Estimates for ideal, clean interfaces

Task: estimate the ML-r2SCAN+rVV10 result for the tetragonal Y₂BiO₂(001)/tetragonal InGaAs₂(001) [zincblende (100)] interface (remark: this method failed a lab check: work of separation).
Answer: ideal work of separation 2.4 J/m^2

Task: estimate the ML-r2SCAN+rVV10 result for the tetragonal MoO₂(100)/tetragonal Zr₉S₂(101) interface.
Answer: ideal work of separation 3.4 J/m^2

Task: estimate the ML-r2SCAN+rVV10 result for the TaN(101̄1) (P6̄2m)/cubic Nb₃Ge(100) interface.
Answer: ideal work of separation 3.8 J/m^2

Q: What does ML-r2SCAN+rVV10 give for the orthorhombic Ca₂SiO₄(110)/tetragonal GeO₂(101) interface?
A: The ideal work of separation is 0.6 J/m^2.

Task: estimate the ML-r2SCAN+rVV10 result for the CrSi2-type TaGe₂(101̄0)/cubic Ca₃SnO(110) interface (remark: this method failed a lab check: work of separation).
Answer: ideal work of separation 2.1 J/m^2

Q: What does ML-r2SCAN+rVV10 give for the cubic Co₂MnSi(110)/trigonal Cs₂PtC₂(101̄0) interface (remark: this method failed a lab check: work of separation)?
A: The ideal work of separation is 0.6 J/m^2.

Task: estimate the ML-r2SCAN+rVV10 result for Os(0001) deposited on B-terminated MgB₂(101̄4) (aluminium diboride type) (remark: this method has passed no lab check, and failed one on pairs that react).
Answer: ideal work of separation 3.6 J/m^2

Task: estimate the ML-r2SCAN+rVV10 result for the cubic LaH₂(111)/hexagonal Ta₅N₆(0001) interface.
Answer: ideal work of separation 1.6 J/m^2

Task: estimate the ML-r2SCAN+rVV10 result for the cubic TiIr₃(111)/monoclinic TaSb₂(101̄) interface.
Answer: ideal work of separation 2.5 J/m^2

Q: What does ML-r2SCAN+rVV10 give for Fd-3m C(110) on P21/c As2Se3(010)?
A: The ideal work of separation is 1 J/m^2.

Q: What does ML-r2SCAN+rVV10 give for P63/m Nb3Se4(11-20) on Fm-3m PaN(100)?
A: The ideal work of separation is 1.5 J/m^2.

Q: What does ML-r2SCAN+rVV10 give for the cubic SrPd₂(100)/orthorhombic BaZnOS(010) interface (remark: this method failed a lab check: work of separation)?
A: The ideal work of separation is 1.1 J/m^2.

Q: What does ML-r2SCAN+rVV10 give for the L12 NbRh₃(110)/body-centered cubic Mo(110) interface?
A: The ideal work of separation is 5 J/m^2.

Task: estimate the ML-r2SCAN+rVV10 result for the monoclinic TaAs₂(201̄)/tetragonal AlGaAs₂(100) [zincblende (110)] interface (remark: this method failed a lab check: work of separation).
Answer: ideal work of separation 1.1 J/m^2

Task: estimate the ML-r2SCAN+rVV10 result for the tetragonal ZnGa₂S₄(100)/tetragonal Ca₄As₂O(001) interface.
Answer: ideal work of separation 0.4 J/m^2

Q: What does ML-r2SCAN+rVV10 give for the cubic FeCo(110)/wurtzite-stannite Cu₂MgSiS₄(010) interface (remark: this method failed a lab check: work of separation)?
A: The ideal work of separation is 1.6 J/m^2.